Crystal & Symmetry & Functional & Interband imaginary permittivity ε″ at 1.25 eV \\
\hline
IrNiVW & No. 47 & ML-r²SCAN & 42.2 \\
GaMg8Pt2 & No. 12 & ML-r²SCAN & 38.2 \\
Co3GeU2 & No. 194 & ML-r²SCAN & 47.2 \\
ordered ThNi2In0.5Al0.5 & No. 164 & ML-r²SCAN & 20.2 \\
AuPd3Sn4Sr2 & No. 115 & ML-r²SCAN & 23.9 \\
ordered ScTe0.5Se0.25S0.25 & No. 10 & ML-r2SCAN+rVV10 & 14.3 \\
Mn4Zr5 & No. 139 & ML-r²SCAN & 34.6 \\
Cd2Fe2Pd3 & No. 82 & ML-r²SCAN & 24.6 \\